Properties predicted by machine learning for real and hypothetical materials (not calculations):

ML-r²SCAN gives V<sub>N</sub>[0] in KAg(CN)<sub>2</sub> [P-31c, No. 163] (N-rich) a formation enthalpy of 2.80 eV.

ML-r²SCAN gives V<sub>Sc</sub>[0] in ScZrZn [Cmcm, No. 63] (Sc-rich) a formation enthalpy of 2.32 eV.

ML-r²SCAN gives V<sub>In</sub>[0] in Mg<sub>6</sub>AgIn<sub>3</sub> [P2<sub>1</sub>/m, No. 11] (In-rich) a formation enthalpy of 0.51 eV.

ML-r²SCAN predicts that V<sub>Zr</sub>[0] in Ba<sub>3</sub>ZrF<sub>10</sub> [Cmcm, No. 63] (Zr-rich) has a formation enthalpy of 16.49 eV.

ML-r²SCAN gives V<sub>Ge</sub>[0] in CoGe<sub>3</sub> [I4<sub>1</sub>/acd, No. 142] (Ge-rich) a formation enthalpy of 0.71 eV.

ML-r²SCAN predicts that V<sub>N</sub>[0] in Y<sub>3</sub>Zr<sub>4</sub>AlN<sub>8</sub> [Fd-3m, No. 227] (N-rich) has a formation enthalpy of 3.82 eV.

ML-r²SCAN predicts that V<sub>Al</sub>[0] in HfMoAl<sub>6</sub> [Cmmm, No. 65] (Al-rich) has a formation enthalpy of 1.85 eV.

ML-r²SCAN predicts that V<sub>Ta</sub>[0] in Ta<sub>3</sub>Ni<sub>2</sub>Ga<sub>3</sub> [Cmcm, No. 63] (Ta-rich) has a formation enthalpy of 2.38 eV.

ML-r²SCAN gives V<sub>Co</sub>[0] in La<sub>2</sub>Co<sub>2</sub>Sn [Cmmm, No. 65] (Co-rich) a formation enthalpy of 0.30 eV.

ML-r²SCAN predicts that V<sub>Mo</sub>[0] in double perovskite Ba<sub>2</sub>ZnMoO<sub>6</sub> (Mo-rich) has a formation enthalpy of 14.02 eV.

ML-r2SCAN+rVV10 gives a neutral Cl vacancy in Pm3LuH16N4Cl16 [P-1] (Cl-rich) a formation enthalpy of 3.68 eV.

ML-r²SCAN predicts that V<sub>Al</sub>[0] in CaAg<sub>2</sub>Al<sub>3</sub> [P6/mmm, No. 191] (Al-rich) has a formation enthalpy of 1.25 eV.

ML-r²SCAN predicts that V<sub>Ca</sub>[0] in Ca<sub>3</sub>Tl<sub>4</sub>NiAg<sub>2</sub>Pd<sub>2</sub> [I2<sub>1</sub>2<sub>1</sub>2<sub>1</sub>, No. 24] (Ca-rich) has a formation enthalpy of 2.26 eV.

ML-r²SCAN predicts that V<sub>Si</sub>[0] in Sr<sub>8</sub>Si<sub>7</sub> [P2<sub>1</sub>3, No. 198] (Si-rich) has a formation enthalpy of 1.54 eV.

ML-r²SCAN gives V<sub>O</sub>[0] in Ti<sub>3</sub>Sn<sub>2</sub>O<sub>10</sub> [Cmm2, No. 35] (O-rich) a formation enthalpy of 3.99 eV.

ML-r²SCAN predicts that a neutral O vacancy in PbIr2O6 [P3m1] (O-rich) has a formation enthalpy of 1.94 eV.